Properties predicted by machine learning for materials that may not exist (not first-principles results)

ML-DFT (r2SCAN) gives CsInCaO3 in Cmcm an electronic contribution to the dielectric constant from r2SCAN of 3.47. ML-DFT (r2SCAN) gives BaTiSe3 (barium titanium selenide) in Pnma, No. 62 a bulk modulus B0 of 46.1 GPa.